{"compound": "CaInGa intermetallic", "space_group": "C2/m", "method": "ML-r²SCAN", "shear modulus [GPa]": 29.2}
{"compound": "I4/mmm SrGa4(112) on F-43m ZnSe(110)", "method": "ML-r2SCAN+rVV10", "remark": "this method failed a lab check", "work per unit area to separate the interface into two free surfaces [J/m2]": 0.76}